a-PbSnSi (atomic ratio Pb:Sn:Si = 38:18:44)
functional: ML-r2SCAN+rVV10
remark: a learned potential made the glass
Young modulus: 43 GPa

a-Ta–Hf–Y–O–N (17.5 at.% Ta, 13.1 at.% Hf, 3 at.% Y, 49.7 at.% O and 16.6 at.% N)
functional: ML-r2SCAN+rVV10
remark: a learned potential made the glass
Young modulus: 137 GPa

a-C:H (39 at.% C and 61 at.% H, 1.477 g/cc)
functional: ML-r2SCAN+rVV10
remark: a learned potential made the glass
Young modulus: 42 GPa

a-SiC$_{0.233}$N$_{2.1}$ (2.861 g/cc)
functional: ML-r2SCAN+rVV10
remark: a learned potential made the glass
Young modulus: 249 GPa

a-CoBiInSe (atomic ratio Co:Bi:In:Se = 29:24:14:33)
functional: ML-r2SCAN+rVV10
remark: a learned potential made the glass
Young modulus: 40 GPa

a-Hf$_{20.1}$Lu$_{7.5}$Zr$_{3.8}$Ta$_{2.7}$O$_{65.9}$
functional: ML-r2SCAN+rVV10
remark: a learned potential made the glass
Young modulus: 138 GPa

a-Zr$_{22.2}$Nb$_{7.1}$Te$_{2.9}$O$_{67.8}$
functional: ML-r2SCAN+rVV10
remark: a learned potential made the glass
Young modulus: 114 GPa

amorphous P74Sn17Cr9 oxide
functional: ML-r2SCAN+rVV10
remark: a learned potential made the glass
Young modulus: 61 GPa